Estimated by a model fitted to DFT

ML-estimated r2SCAN+rVV10 run on Pnma ZrPtGe(001) on Fm-3m Co2MnGe(111) finished: work of separation = 4.6 J/m^2
ML-estimated r2SCAN+rVV10 run on orthorhombic LaRh (111)/cubic YPd3 (100) junction finished: work of separation = 2.96 J/m^2
ML-estimated r2SCAN+rVV10 run on Fd-3m Si(110) on P-4m2 Ga2AsP(112) [zincblende (110)] finished: work of separation = 2.63 J/m^2
ML-estimated r2SCAN+rVV10 run on Be (0001) bonded to LaScO3 (010) (remark: this method failed a lab check: a work of adhesion's change between two substrates) finished: work of separation = 0.94 J/m^2
ML-estimated r2SCAN+rVV10 run on FeSi-type PdGa (100)/cubic SiC2N4 (100) junction (remark: this method failed a lab check: work of separation) finished: work of separation = 0.78 J/m^2
ML-estimated r2SCAN+rVV10 run on CuAu-type NbIr (101)/orthorhombic Ag3AsS4 (010) junction (remark: this method failed a lab check: work of separation) finished: work of separation = 2.55 J/m^2
ML-estimated r2SCAN+rVV10 run on cubic Li2Se (111)/monoclinic ZrSe3 (001) junction finished: work of separation = 0.32 J/m^2
ML-estimated r2SCAN+rVV10 run on orthorhombic MoP2 (010)/CuAu-I-type MnPt (101) junction finished: work of separation = 2.31 J/m^2